Within ML-r²SCAN with HSE06 band edges, Be$_{\mathrm{Ga}}$ in GaAs [#216] (remark: further charges may be stable) is found to have a (0/−1) acceptor level above the valence band of 0.02 eV. Within ML-HSE, Fe$_{2}$AtI$_{3}$ [#156] is found to have an estimated band gap E$_{g}$ of 2.29 eV. Within ML-HSE06+SOC, the interface of In$_{0.5625}$Al$_{0.3125}$Ga$_{0.125}$As with In$_{0.5}$Al$_{0.5}$As$_{0.25}$P$_{0.75}$ on a (001) Si$_{0.25}$Ge$_{0.75}$ substrate (remark: this method failed a lab check) is found to have a conduction band offset E$_{c}$(second layer) − E$_{c}$(first layer) of 0.29 eV. An Al-on-Bi antisite defect in BiAlO₃ [#62] (optimal growth conditions for forming the defect) was studied in ML-r²SCAN with HSE06 band edges (remark: further charges may be stable), where its E$_{form}$ (E$_{F}$ at midgap) equals 2.30 eV.